crystal; space group; theory; remark; result
CuGaSeO(11-1) slab; Cc, No. 9; ML-r2SCAN; -; IP 5.25 eV
β-In0.5Al1.5O3–β-Al1.25In0.5Ga0.25O3 heterointerface, (001) orientation, at the in-plane lattice constant of β-In0.25Ga1.75O3; -; an ML model of a dielectric-dependent hybrid+SOC; this method failed a lab check; valence band lineup (first layer measured from the second layer) -0.13 eV